Crystal & Space group & Case & Method & Remark & Result \\
\hline
In0.3125Al0.625Ga0.0625P/GaSb on GaAs(001) & - & - & ML-HSE06 with spin–orbit coupling & this method failed a lab check & conduction band offset Ec(second layer) − Ec(first layer) 0.17 eV \\
Bi3Be2 & R-3c & (11-20) surface & ML-DFT (r2SCAN) & - & surface energy 0.30 J/m2 \\
CuPt2Pd5 & I4/mmm, No. 139 & interchange of one Pd atom and one Pt atom, charge: 0 & ML-DFT (r2SCAN) & - & defect formation energy E_form of a closely spaced antisite pair -0.03 eV \\
amorphous titanium-phosphorus-selenium (56 at.% Ti, 12 at.% P and 32 at.% Se) & - & - & ML-r2SCAN+rVV10 & a learned potential made the glass & material density 4.79 g/cm3 \\
Hg6InGd3Se3S6 & Pnnm, No. 58 & - & ML-DFT (r2SCAN) & - & K0 41.0 GPa \\
AuCa2O (110) & P4/mmm, No. 123 & - & ML-BEEF-vdW, on RPBE's structures & - & adsorption energy ΔE_H calculated with the BEEF-vdW functional -0.30 eV \\
Be3N2 (40-1) & C2/m, No. 12 & - & ML-DFT (r2SCAN) & - & VBM depth below vacuum 4.77 eV \\
amorphous Sc52S36Y12 oxynitride with 6% N & - & - & ML-hybrid DFT (HSE06) & a learned potential made the glass & estimated bandgap energy with band tails included 4.84 eV \\
CoTi2 (211) & I4/mcm, No. 140 & - & ML-DFT (r2SCAN) & - & work function Φ 4.10 eV \\
Ga5Lu3O12 & Aea2, No. 41 & - & ML-DFT (r2SCAN) & without LO-TO splitting & highest phonon wavenumber at q = 0 (without LO–TO splitting) 772 cm⁻¹ \\
Ag4Li4Te3S & Pcca, No. 54 & F-for-S substitution & an ML model of the study of a defect (r2SCAN+rVV10, against HSE06's band edges, with one trapped carrier's self-interaction removed) & further charges may be stable & defect formation energy at mid-gap under the most favorable growth conditions 1.94 eV \\
Ba3Ca3In4O12 & R-3c & - & ML-hybrid DFT (HSE06) & - & estimated energy gap 3.29 eV \\
CaF2 (111) (fluorite type)–Mo (110) interface & - & - & ML-r2SCAN+rVV10 & this method failed a lab check & reversible work per unit area to separate the interface into two free surfaces 0.56 J/m2 \\
KNbS3 & Fd-3m & - & ML-r2SCAN+rVV10 & - & K0 45.7 GPa \\
SnCa2Se4 & Pnma, No. 62 & - & ML-hybrid DFT (HSE06) & - & estimated energy gap 2.73 eV \\
bilayer Nb2PdTe6 & - & - & ML-r2SCAN+rVV10 & this method failed a lab check & energy per unit area required to separate the layers 0.360 J/m2 \\
TaTiN3 & P-31m, No. 162 & - & ML-hybrid DFT (HSE06) & - & high-frequency dielectric constant 11.6 \\
junction between GaAs1−xSbx (x = 0.0625) and In0.1875Ga0.8125As0.75Sb0.25 (substrate: AlP(001)) & - & - & ML-HSE06 with spin–orbit coupling & this method failed a lab check & valence band offset Ev(first layer) − Ev(second layer) -0.36 eV \\
stack of two CuGeSe3 monolayers & - & - & ML-r2SCAN+rVV10 & this method failed a lab check & energy per unit area required to separate the layers 0.302 J/m2 \\
ZnGeTeS6 & P312, No. 149 & - & ML-GW (G₀W₀@r2SCAN) & - & estimated energy gap 1.35 eV \\
Ni13Na6O21 & Pbcn, No. 60 & at 300 K & ML-r2SCAN+U & - & isotopically pure lattice thermal conductivity 6.0 W/(m·K) \\
stack with a mixed oxide of indium (75%) and beryllium (25%) between amorphous SiO2 and amorphous HfO2 & - & - & ML-DFT (r2SCAN) & a learned potential made the glass; this method failed a lab check; the HfO2 is largely crystalline & threshold voltage shift -0.110 V \\
CuRb2Br3 (010) & Pnma, No. 62 & - & ML-DFT (r2SCAN) & - & VBM depth below vacuum 3.87 eV \\
Mn7LiSe8 (110) & Fm-3m, No. 225 & - & ML-r2SCAN+rVV10 & - & work function Φ 4.88 eV \\